Task: estimate the ML-r2SCAN result for NaNO3 in P-3m1.
Answer: elastic stiffness C11 64 GPa

Q: What does ML-r2SCAN give for ZrMn2 in No. 227?
A: The elastic stiffness C11 is 176 GPa.

Task: estimate the ML-r2SCAN result for Co2Pd2Pt in No. 71.
Answer: elastic stiffness C11 294 GPa

Q: What does ML-r2SCAN give for LaYAl2Ru2 in No. 51?
A: The elastic stiffness C11 is 147 GPa.

Task: estimate the ML-r2SCAN result for zinc silicon diphosphide in No. 122.
Answer: elastic stiffness C11 148 GPa

Q: What does ML-r2SCAN give for Rb3CuF7 in No. 127?
A: The elastic stiffness C11 is 45 GPa.

Task: estimate the ML-r2SCAN result for Ni2CsAlSe2S2 in Pm.
Answer: elastic stiffness C11 56 GPa

Q: What does ML-r2SCAN+rVV10 give for Sr2AlSiP in P21/m?
A: The elastic stiffness C11 is 73 GPa.

Task: estimate the ML-r2SCAN result for Be5SiNi4Ge in No. 5.
Answer: elastic stiffness C11 309 GPa

Task: estimate the ML-r2SCAN result for Y2Mg16Sc3Cu33 in No. 3.
Answer: elastic stiffness C11 148 GPa

Q: What does ML-r2SCAN give for O3Si2 in No. 14?
A: The elastic stiffness C11 is 100 GPa.

Task: estimate the ML-r2SCAN result for Ca3La4NiPd16 in No. 5.
Answer: elastic stiffness C11 159 GPa